Output of a DFT surrogate for real and hypothetical materials (not simulated directly)

[ML-r2SCAN+rVV10 shifted to the HSE06 gap] Rb2ZnCl2F2 (C2/m): birefringence in the long-wavelength limit = 0.06
[ML-r2SCAN+rVV10 shifted to the HSE06 gap] VCaCsS4 (P21/m): birefringence in the long-wavelength limit = 0.10
[ML-r2SCAN shifted to the HSE06 gap] Cs4ZnZr2O7 (Cmce): birefringence in the long-wavelength limit = 0.03
[ML-r2SCAN+rVV10 shifted to the HSE06 gap] NdNb2O6F (Imma): birefringence in the long-wavelength limit = 0.08